Estimated by a model fitted to DFT

Crystal; System; Functional; Remark; Ec − ε(1−/2−) [eV]
diamond-cubic germanium; substitutional oxygen adjacent to a nickel interstitial (O(Ge)–Niᵢ); surrogate HSE06 hybrid DFT; shallow levels aren't counted; 0.13